Output of a DFT surrogate for known or invented materials

Calculations on a neutral vacancy on the Al sublattice in IrPdZnAl (P4mm) (Al-rich) with ML-DFT-r2SCAN yield a formation energy E_f of 2.51 eV.